Estimates for ideal, clean interfaces

{"compound": "zinc aluminum selenide (001) [I-4] on praseodymium(III) oxide (100) [Ia-3]", "method": "estimated r2SCAN+rVV10", "work per unit area to separate the interface into two free surfaces [J/m²]": 1.56}
{"compound": "zinc gallate (110) [Fd-3m] on MgRh2O4(110) [Fd-3m]", "method": "estimated r2SCAN+rVV10", "work per unit area to separate the interface into two free surfaces [J/m²]": 2.97}
{"compound": "ZrRh3(100) [Pm-3m] on tantalum disulfide (0001) [P6_3/mmc]", "method": "estimated r2SCAN+rVV10", "work per unit area to separate the interface into two free surfaces [J/m²]": 2.66}
{"compound": "VIr3(110) [Pm-3m] on barium oxide (100) [Fm-3m]", "method": "estimated r2SCAN+rVV10", "remark": "this method failed a lab check: work of separation", "work per unit area to separate the interface into two free surfaces [J/m²]": 1.47}
{"compound": "VNi3(101) [I4/mmm] on niobium disilicide (10-10) [P6_222]", "method": "estimated r2SCAN+rVV10", "work per unit area to separate the interface into two free surfaces [J/m²]": 5.02}
{"compound": "dititanium nitride (110)–beryllium(0001) interface", "method": "estimated r2SCAN+rVV10", "remark": "this method has passed no lab check, and failed one on pairs that react", "reversible work per unit area to separate the interface into two free surfaces [J/m²]": 3.06}
{"compound": "tantalum diarsenide (20-1) [C2/m] on zirconium monogermanide (001) [Pnma]", "method": "estimated r2SCAN+rVV10", "work per unit area to separate the interface into two free surfaces [J/m²]": 2.01}
{"compound": "copper germanium telluride (010) [Imm2] on Hf3Al3C5(0001) [P6_3/mmc]", "method": "estimated r2SCAN+rVV10", "work per unit area to separate the interface into two free surfaces [J/m²]": 1.63}
{"compound": "zirconium tritelluride (001) [P2_1/m] on aluminum(110) [Fm-3m]", "method": "estimated r2SCAN+rVV10", "work per unit area to separate the interface into two free surfaces [J/m²]": 0.88}
{"compound": "Fddd BaAu2P4(001) on F-43m Li2AgSb(110)", "method": "estimated r2SCAN+rVV10", "work per unit area to separate the interface into two free surfaces [J/m²]": 1.11}
{"compound": "I-42m Cu2CdSnTe4(001) on Fm-3m NaCl(100)", "method": "estimated r2SCAN+rVV10", "work per unit area to separate the interface into two free surfaces [J/m²]": 0.22}
{"compound": "zinc gallium selenide (100) [I-4] on Cu2HgGeS4(001) [I-42m]", "method": "estimated r2SCAN+rVV10", "work per unit area to separate the interface into two free surfaces [J/m²]": 0.27}
{"compound": "cobalt disilicide (110)–iridium(001) interface", "method": "estimated r2SCAN+rVV10", "remark": "this method has passed no lab check, and failed one on pairs that react", "reversible work per unit area to separate the interface into two free surfaces [J/m²]": 5.15}
{"compound": "I-42d CdSnAs2(110) on Pnma ScAlO3(100)", "method": "estimated r2SCAN+rVV10", "work per unit area to separate the interface into two free surfaces [J/m²]": 0.58}
{"compound": "tantalum(100) [Im-3m] on zinc monoarsenide (100) [Pbca]", "method": "estimated r2SCAN+rVV10", "remark": "this method failed a lab check: work of separation", "work per unit area to separate the interface into two free surfaces [J/m²]": 3.32}
{"compound": "dinickel boride (211) [I4/mcm] on K2PtS2(001) [Immm]", "method": "estimated r2SCAN+rVV10", "remark": "this method failed a lab check: work of separation", "work per unit area to separate the interface into two free surfaces [J/m²]": 0.66}
{"compound": "lithium aluminate (100)–lead(001) interface", "method": "estimated r2SCAN+rVV10", "remark": "this method failed a lab check: a work of adhesion's change between two substrates", "reversible work per unit area to separate the interface into two free surfaces [J/m²]": 0.32}
{"compound": "Pt3Ge2(101) [Pnma] on vanadium(110) [Im-3m]", "method": "estimated r2SCAN+rVV10", "work per unit area to separate the interface into two free surfaces [J/m²]": 4.3}
{"compound": "YIr2(100) [Fd-3m] on ruthenium aluminide (100) [Pm-3m]", "method": "estimated r2SCAN+rVV10", "work per unit area to separate the interface into two free surfaces [J/m²]": 4.18}
{"compound": "titanium trialuminide (101) [I4/mmm] on potassium trisulfide (010) [Cmc2_1]", "method": "estimated r2SCAN+rVV10", "remark": "this method failed a lab check: work of separation", "work per unit area to separate the interface into two free surfaces [J/m²]": 2.61}
{"compound": "TiAl-terminated Ti3AlN(001)–bismuth(0001) interface", "method": "estimated r2SCAN+rVV10", "remark": "this method has passed no lab check, and failed one on pairs that react", "reversible work per unit area to separate the interface into two free surfaces [J/m²]": 1.13}
{"compound": "MgAg(100) [Pm-3m] on yttrium disilicide (001) [I4_1/amd]", "method": "estimated r2SCAN+rVV10", "work per unit area to separate the interface into two free surfaces [J/m²]": 1.93}
{"compound": "P63/mmc Ta2GaC(0001) on Pnma ZrGe(110)", "method": "estimated r2SCAN+rVV10", "work per unit area to separate the interface into two free surfaces [J/m²]": 3.56}
{"compound": "nickel(II) sulfide (10-11) [R3m] on molybdenum mononitride (11-20) [P6_3mc]", "method": "estimated r2SCAN+rVV10", "work per unit area to separate the interface into two free surfaces [J/m²]": 2.79}